{"formula": "amorphous Al40Mg39As21 oxide", "xc": "ML-hybrid DFT (HSE06)", "remark": "a learned potential made the glass", "estimated energy gap including band tails [eV]": 4.74}
{"formula": "57.5La2O3–28.3SiO2–14.2TiO2 glass (mol%)", "xc": "ML-hybrid DFT (HSE06)", "remark": "a learned potential made the glass", "estimated energy gap including band tails [eV]": 5.00}
{"formula": "amorphous Se73Ni27 oxide", "xc": "ML-hybrid DFT (HSE06)", "remark": "a learned potential made the glass", "estimated energy gap including band tails [eV]": 4.16}
{"formula": "Si0.6Ca0.3Sc0.1O1.305N0.23 glass", "xc": "ML-hybrid DFT (HSE06)", "remark": "a learned potential made the glass", "estimated energy gap including band tails [eV]": 4.68}
{"formula": "amorphous La50Si50 oxynitride with 39% N", "xc": "ML-DFT (r2SCAN)", "remark": "a learned potential made the glass", "estimated energy gap including band tails [eV]": 3.05}
{"formula": "Sb22Ga17Se45Te16 glass", "xc": "ML-hybrid DFT (HSE06)", "remark": "a learned potential made the glass", "estimated bandgap without tail states [eV]": 1.83}
{"formula": "Ge17Si19Se64 glass", "xc": "ML-hybrid DFT (HSE06)", "remark": "a learned potential made the glass", "estimated bandgap without tail states [eV]": 2.50}
{"formula": "45.1La2O3–49.6SiO2–5.3Y2O3 glass (mol%)", "xc": "ML-hybrid DFT (HSE06)", "remark": "a learned potential made the glass", "estimated energy gap including band tails [eV]": 5.43}